orthorhombic MgVO4 (Imma)
functional: ML-r2SCAN and r2SCAN+rVV10
high-frequency dielectric constant: 3.9

rhombohedral Cu3Bi3O4 (R3)
functional: ML-r2SCAN
ΔE_f: -0.7 eV per atom